# Learned estimates of DFT results for possibly hypothetical materials (not simulated directly)

RaSiN₂ (Cmce), (041) slab by ML-RPBE => E_ad of H using RPBE 0.1 eV